Machine-learning estimates, not calculations

Im-3m Mo(110) on I41/a CaWO4(001) by ML-r2SCAN+rVV10 (remark: this method failed a lab check: work of separation) => W_sep 1.54 J/m^2
MoGe2(101) [Pnma]/V3B4(001) [Immm] interface by ML-r2SCAN+rVV10 => W_sep 4.11 J/m^2